The following values are all machine-learning estimates of the named functional's results, rather than calculations or measurements. Some random noise has been added.

For the AgMg(110)/In₂O₃(110) (bixbyite type) stack with 1.06 ML of Cl between the layers (remark: this method failed a lab check: a work of adhesion's change between two substrates), the impurity-modified work of separation expected from ML-r2SCAN+rVV10 is 0.6 J/m2.
If ML-HSE is used for a defect pair of an interstitial tantalum atom and selenium replacing oxygen in corundum (alumina), the resulting complex binding energy (neutral defects, positive = bound) is about 0.3 eV.
Modelling 1L-MoSe₂ containing one Zn atom adsorbed on the sheet and one H atom in place of a host Se atom as nearest neighbours with ML-HSE, one finds that the neutral complex binding energy is 1.7 eV.
Applied to Cr at an interstitial site at the interface of Ge(111) with an overlayer of Mo₃Ge (remark: an idealized interface), ML-r²SCAN gives the dopant segregation energy as -2.2 eV.
The short answer is that the ML-HSE binding energy for a complex of Y on the W sublattice and an adsorbed S atom at nearest-neighbour separation in 1L-WS₂ (remark: all defects neutral) is 1.25 eV.
In ML-r²SCAN, the dopant segregation energy associated with the S_i defect at the Si(100) face beneath a layer of TaB₂ (remark: an idealized interface) is -3.04 eV.
ML-HSE predicts the binding energy for neutral pair from neutral constituents (energy cost of separating the pair) for a beryllium substitutional complexed with an oxygen substitutional (Be_Si–O_Si) in diamond cubic elemental silicon to be 1.9 eV.
Here the separation energy per unit area (after relaxation, impurity kept on the side that minimizes the energy) for the Sb(0001)/FeSi-type CoSi(001) interface with 7.8 N atoms per square nanometre (remark: this method has passed no lab check, and failed one on pairs that react) is given by ML-r2SCAN+rVV10 as about 0.45 J/m2.
This section concerns the Sn(100)/rhombohedral trifluoride-type AlF₃(011̄2) interface after the addition of B at an areal density of 5.2 nm^-2 (remark: not checked against measurements), whose interfacial work of separation (both surfaces relaxed, impurity retained by the one that binds it more strongly) in ML-r²SCAN is about 0.19 J/m2.
Method: ML-HSE; property: vacancy-dopant cluster binding energy (amount by which the neutral cluster lies below all its isolated neutral parts); structure: a vacancy whose nearest neighbours include three Se and one In in silicon; value: 9.1 eV.
The ML-HSE data give the binding energy (positive if they attract) (between neutral defects) for Cd at a substitutional site adjacent to N at a substitutional site in diamond cubic Si as about 2.0 eV.
For silicon containing C at an interstitial site attached to a complex of one vacancy and three Ge on adjoining lattice sites (remark: all defects neutral), the ML-HSE stepwise interstitial binding energy is about 5.5 eV.
